Estimated by a model fitted to DFT

KYS<sub>2</sub> (0001)/Ba<sub>2</sub>ZnN<sub>2</sub> (001) interface by surrogate r²SCAN+rVV10 -> work per unit area to separate the interface into two free surfaces 0.59 J m⁻²
ScPO<sub>4</sub> (100)/Cu<sub>2</sub>CdSnS<sub>4</sub> (103) interface by surrogate r²SCAN+rVV10 -> work per unit area to separate the interface into two free surfaces 0.31 J m⁻²
cubic ZrO<sub>2</sub> (110)/Y<sub>2</sub>Ti<sub>2</sub>O<sub>7</sub> (110) interface by surrogate r²SCAN+rVV10 -> work per unit area to separate the interface into two free surfaces 1.89 J m⁻²
TiSb<sub>2</sub> (101)/TiIr<sub>3</sub> (110) interface by surrogate r²SCAN+rVV10 -> work per unit area to separate the interface into two free surfaces 3.64 J m⁻²